Q: What does ML-r2SCAN+U give for Ti6Fe2O15(110) [Pmm2]?
A: The E_surf is 0.87 J/m^2.